{"formula": "ZrGeTe4", "sg": "Cmc21", "case": "P atom occupying a Te lattice site", "xc": "ML-r2SCAN+rVV10 with HSE06 band edges", "remark": "further charges may be stable", "trap level Et − Ev (0/1-) [eV]": 0.0}
{"formula": "BaSr2F6", "sg": "I4/mmm", "case": "Li atom occupying a Sr lattice site", "xc": "ML-HSE06", "remark": "further charges may be stable", "trap level Et − Ev (0/1-) [eV]": 1.4}